Estimates for ideal, clean interfaces

{"formula": "C2/c SrGa4O7(001) on F-43m YPtSb(110)", "xc": "estimated r2SCAN+rVV10", "separation work [J/m^2]": 2.06}
{"formula": "rhombohedral CaMgC₂O₆(101̄1) covered by monoclinic MoO₂(101̄)", "xc": "estimated r2SCAN+rVV10", "remark": "this method failed a lab check: work of separation", "separation work [J/m^2]": 0.64}
{"formula": "Pnma NiGe(101) on P-3m1 Ti2O(0001)", "xc": "estimated r2SCAN+rVV10", "separation work [J/m^2]": 4.36}
{"formula": "cubic LiBr(100) covered by TiO₂(112) [I4₁/amd]", "xc": "estimated r2SCAN+rVV10", "separation work [J/m^2]": 0.68}
{"formula": "tetragonal PtS(101) covered by fcc Cu(100)", "xc": "estimated r2SCAN+rVV10", "remark": "this method failed a lab check: work of separation", "separation work [J/m^2]": 2.24}
{"formula": "Pm-3m MgAu(100) on Fm-3m TiN(100)", "xc": "estimated r2SCAN+rVV10", "separation work [J/m^2]": 1.38}
{"formula": "P4/mmm TiAl(110) on Pmmn Cu3Al(021)", "xc": "estimated r2SCAN+rVV10", "separation work [J/m^2]": 3.07}
{"formula": "cubic SrTiO₃(110) covered by rhombohedral LiPb(011̄2)", "xc": "estimated r2SCAN+rVV10", "remark": "this method failed a lab check: work of separation", "separation work [J/m^2]": 0.95}
{"formula": "rhombohedral Ni₃Se₂(011̄2) covered by hexagonal PtSn(101̄1)", "xc": "estimated r2SCAN+rVV10", "separation work [J/m^2]": 1.28}
{"formula": "P41212 TeO2(101) on Pm-3m SrZrO3(100)", "xc": "estimated r2SCAN+rVV10", "separation work [J/m^2]": 1.28}
{"formula": "hexagonal CdSe(112̄0) covered by hexagonal NiAs(101̄0)", "xc": "estimated r2SCAN+rVV10", "remark": "this method failed a lab check: work of separation", "separation work [J/m^2]": 0.45}
{"formula": "cubic C(111) covered by hexagonal Zr(0001)", "xc": "estimated r2SCAN+rVV10", "remark": "this method failed a lab check: work of separation", "separation work [J/m^2]": 5.76}
{"formula": "F-43m AlP(110) on P42/mnm MgF2(110)", "xc": "estimated r2SCAN+rVV10", "separation work [J/m^2]": 1}
{"formula": "tetragonal Bi₂OS₂(001) covered by L12 NbRh₃(110)", "xc": "estimated r2SCAN+rVV10", "remark": "this method failed a lab check: work of separation", "separation work [J/m^2]": 2.37}
{"formula": "hexagonal AlN(101̄0) covered by tetragonal Hf₃Ge₂(111)", "xc": "estimated r2SCAN+rVV10", "remark": "this method failed a lab check: work of separation", "separation work [J/m^2]": 2.74}
{"formula": "fcc Al(111) covered by hexagonal SrAg₅(112̄1)", "xc": "estimated r2SCAN+rVV10", "separation work [J/m^2]": 1.87}
{"formula": "R-3m Pt2Te3(0001) on F-43m GaAs(111)B", "xc": "estimated r2SCAN+rVV10", "remark": "this method failed a lab check: work of separation", "separation work [J/m^2]": 0.44}
{"formula": "cubic Si(110) covered by monoclinic YNbO₄(010)", "xc": "estimated r2SCAN+rVV10", "separation work [J/m^2]": 1.03}
{"formula": "cubic Li₂AgSb(110) covered by L12 NbRh₃(100)", "xc": "estimated r2SCAN+rVV10", "remark": "this method failed a lab check: work of separation", "separation work [J/m^2]": 2.82}
{"formula": "rhombohedral RbLuS₂(101̄4) covered by hexagonal BaAg₅(101̄0)", "xc": "estimated r2SCAN+rVV10", "remark": "this method failed a lab check: work of separation", "separation work [J/m^2]": 0.62}
{"formula": "InSe(0001) [P6₃/mmc] covered by rhombohedral CsICl₂(101̄1)", "xc": "estimated r2SCAN+rVV10", "separation work [J/m^2]": 0.18}
{"formula": "perovskite CaSnO₃(001) covered by α-Pt₂Si(112)", "xc": "estimated r2SCAN+rVV10", "remark": "this method failed a lab check: work of separation", "separation work [J/m^2]": 1.78}
{"formula": "tetragonal NbP(001) covered by fcc Pb(100)", "xc": "estimated r2SCAN+rVV10", "separation work [J/m^2]": 2.5}
{"formula": "orthorhombic CsS(010) covered by cubic InSb(111)A", "xc": "estimated r2SCAN+rVV10", "separation work [J/m^2]": 0.4}
{"formula": "cubic MgSe₂(100) covered by hexagonal LiO(101̄2)", "xc": "estimated r2SCAN+rVV10", "separation work [J/m^2]": 1.19}
{"formula": "C2/m TiO(001) on Pmc21 ScAlN2(100) [wurtzite (11-20)]", "xc": "estimated r2SCAN+rVV10", "remark": "this method failed a lab check: work of separation", "separation work [J/m^2]": 2.5}
{"formula": "P63mc ZnO(10-10) on R-3m MgCN2(01-12)", "xc": "estimated r2SCAN+rVV10", "separation work [J/m^2]": 1.5}
{"formula": "rock-salt LiF(100) covered by tetragonal AlInAs₂(001) [zincblende (100)]", "xc": "estimated r2SCAN+rVV10", "separation work [J/m^2]": 0.36}
{"formula": "Mg-terminated KMgF₃(001) covered by Mo(110)", "xc": "estimated r2SCAN+rVV10", "remark": "this method failed a lab check: a work of adhesion's change between two substrates", "ideal work of separation (W_sep) [J/m^2]": 0.56}
{"formula": "CeO₂(111) covered by Cu(001)", "xc": "estimated r2SCAN+rVV10", "remark": "this method failed a lab check: a work of adhesion's change between two substrates", "ideal work of separation (W_sep) [J/m^2]": 1.46}
{"formula": "Fm-3m TaN(100) on P6/mmm VB2(10-11)", "xc": "estimated r2SCAN+rVV10", "separation work [J/m^2]": 3.17}
{"formula": "P4/nmm Ta2Se(001) on Fm-3m PbSe(110)", "xc": "estimated r2SCAN+rVV10", "remark": "this method failed a lab check: work of separation", "separation work [J/m^2]": 0.47}